# Surrogate-model predictions (not calculations)

formula & symmetry & method & electron effective mass m* [mₑ] \\
\hline
GdP$_{5}$ & P2$_{1}$/m, no. 11 & ML-r2SCAN meta-GGA & 0.5 \\
Na4CoRh2CBr10O5 & P-1 & ML-r²SCAN+U+rVV10 & 7 \\